crystal  symmetry  system  method  formation energy [eV]
Ba2GeTe  Cmcm, #63  neutral Te vacancy (V_Te), Te-rich chemical potentials  ML-HSE06+D3  4.12
B6FeO13Zn3  Cm, #8  neutral O vacancy (V_O), O-rich chemical potentials  ML-r²SCAN+U  5.54